Calculated results with some random noise added

According to approximate r²SCAN, the tantalum–vacancy pair moving on the hafnium sublattice in Hf1 O2 in P2_1/c, monoclinic (monoclinic, q=-3) has a migration barrier (along [0 0 1]) of 3.7 eV.